Surrogate-model predictions

formula; theory; remark; ideal work of separation [J/m2]
PbTe (110) (Fm-3m) with a RhTe (10-10) (P6_3/mmc) overlayer; ML-estimated r²SCAN+rVV10; this method failed a lab check: work of separation; 0.4
PtIn2 (110) (Fm-3m) with a Ti5Te4 (100) (I4/m) overlayer; ML-estimated r²SCAN+rVV10; -; 0.7
K2Pt (111) (Fm-3m) with a WSi2 (110) (I4/mmm) overlayer; ML-estimated r²SCAN+rVV10; this method failed a lab check: work of separation; 0.7
Fe (100) (Im-3m) with an AlTi4N3 (0001) (P6_3/mmc) overlayer; ML-estimated r²SCAN+rVV10; -; 5
AgGaSe2 (101) (I-42d) with a ThO2 (111) (Fm-3m) overlayer; ML-estimated r²SCAN+rVV10; -; 0.7
Bi2Se3 (0001) (R-3m) with a TiO (20-1) (C2/m) overlayer; ML-estimated r²SCAN+rVV10; this method failed a lab check: work of separation; 1.6
Fd-3m Si(110) on P2/c Lu2WO6(001); ML-estimated r²SCAN+rVV10; -; 1.9
Pm-3m PrB6(111) on Pnma TiB(101); ML-estimated r²SCAN+rVV10; -; 3.2
Sr3Ti2O7 (001) (I4/mmm) with a Rb2HgO2 (001) (I4/mmm) overlayer; ML-estimated r²SCAN+rVV10; -; 0.7
F-43m SiGe(110) on I-42d CuAlSe2(110); ML-estimated r²SCAN+rVV10; -; 1.7
SrV2O6 (001) (Pnma) with a Pt3Si (11-1) (C2/m) overlayer; ML-estimated r²SCAN+rVV10; this method failed a lab check: work of separation; 1
PrNbO4 (22-1) (C2/c) with a KLuS2 (0001) (R-3m) overlayer; ML-estimated r²SCAN+rVV10; -; 0.3
Ca2Si (001) (Pnma) with a HfO2 (110) (Pca2_1) overlayer; ML-estimated r²SCAN+rVV10; -; 2
Im-3m Fe(110) on Fddd TiGe2(010); ML-estimated r²SCAN+rVV10; -; 3.3
R-3m CuCrO2(1-102) on P42/mnm SnO2(101); ML-estimated r²SCAN+rVV10; -; 1.4
TiSi2 (111) (Fddd) with a FeNi (001) (P4/mmm) overlayer; ML-estimated r²SCAN+rVV10; -; 3.3
TiSi (001) (Pnma) with a NbGe2 (0001) (P6_222) overlayer; ML-estimated r²SCAN+rVV10; -; 2.8
CaCd2As2 (0001) (P-3m1) with a Bi2Te2S (0001) (R-3m) overlayer; ML-estimated r²SCAN+rVV10; -; 0.5
I41/amd Sn(100) on Im-3m Fe(110); ML-estimated r²SCAN+rVV10; -; 2.9
SrPd2 (100) (Fd-3m) with a Ba3SnO (100) (Pm-3m) overlayer; ML-estimated r²SCAN+rVV10; -; 2.2
MgBe2N2 (0001) (P-3m1) with a MoSe2 (0001) (P6_3/mmc) overlayer; ML-estimated r²SCAN+rVV10; -; 0.4
Rh(001) on Ti-ended Ti5Si3(0001) (Mn5Si3 structure); ML-estimated r²SCAN+rVV10; this method has passed no lab check, and failed one on pairs that react; 5.6
WC (10-11) (P-6m2) with a CoPt (001) (P4/mmm) overlayer; ML-estimated r²SCAN+rVV10; -; 4.7
SiC (110) (zinc blende type)–Cu (111) interface; ML-estimated r²SCAN+rVV10; this method failed its lab check; 2.8